Surrogate-model predictions for known or invented materials

ML-r2SCAN+SOC predicts that Pd2ZrO6 in P-31m, #162 has a conduction-band spin splitting of 0.0 meV.